Q: What does ML-r2SCAN+rVV10 give for amorphous As31Sb17Se37Te15 (remark: a learned potential made the glass)?
A: The Young's modulus is 18.2 GPa.

Q: What does ML-r2SCAN+rVV10 give for amorphous Ge24Sb24Te52 (remark: a learned potential made the glass)?
A: The Young's modulus is 24.2 GPa.

Task: estimate the ML-r2SCAN+rVV10 result for a-Al0.59La0.41O0.879N0.414 (remark: a learned potential made the glass).
Answer: Young's modulus 109 GPa

Task: estimate the ML-DFT-r2SCAN result for Fe83P17 metallic glass (remark: a learned potential made the glass; the modulus is about 15% above a fully relaxed glass's).
Answer: Young's modulus 147 GPa

Q: What does ML-DFT-r2SCAN give for Fe77B12Hf11 metallic glass (remark: a learned potential made the glass; the modulus is about 15% above a fully relaxed glass's)?
A: The Young's modulus is 145 GPa.

Task: estimate the ML-r2SCAN+rVV10 result for amorphous Hf59Ta22Ge19 oxide (remark: a learned potential made the glass).
Answer: Young's modulus 117 GPa

Q: What does ML-r2SCAN+rVV10 give for amorphous 49.2HfO2–38.7GeO2–4.7Nb2O5–7.3PbO (mol%) (remark: a learned potential made the glass)?
A: The Young's modulus is 92 GPa.

Task: estimate the ML-r2SCAN+rVV10 result for amorphous 81.2SiO2–14.6ZnO–4.2B2O3 (mol%) (remark: a learned potential made the glass).
Answer: Young's modulus 58 GPa

Q: What does ML-DFT-r2SCAN give for Mo80Ti20 metallic glass (remark: a learned potential made the glass; the modulus is about 15% above a fully relaxed glass's)?
A: The Young's modulus is 143 GPa.

Task: estimate the ML-r2SCAN+rVV10 result for a-Sb34S66 (remark: a learned potential made the glass).
Answer: Young's modulus 19.6 GPa

Q: What does ML-r2SCAN+rVV10 give for amorphous 66.3WO3–14.3Al2O3–19.4SiO2 (mol%) (remark: a learned potential made the glass)?
A: The Young's modulus is 43.5 GPa.

Task: estimate the ML-r2SCAN+rVV10 result for amorphous 71SiO2–29La2O3 (mol%) (remark: a learned potential made the glass).
Answer: Young's modulus 75 GPa

Q: What does ML-r2SCAN+rVV10 give for a-Si71C29 (2.376 g/cm3) (remark: a learned potential made the glass)?
A: The Young's modulus is 148 GPa.

Q: What does ML-r2SCAN+rVV10 give for amorphous 37.9P2O5–56.6SiO2–5.5MgO (mol%) (remark: a learned potential made the glass)?
A: The Young's modulus is 56 GPa.

Q: What does ML-r2SCAN+rVV10 give for amorphous 88.3TiO2–8.4Ta2O5–3.4Al2O3 (mol%) (remark: a learned potential made the glass)?
A: The Young's modulus is 119 GPa.

Task: estimate the ML-r2SCAN+rVV10 result for a-TiO1.217N0.522 (remark: a learned potential made the glass).
Answer: Young's modulus 156 GPa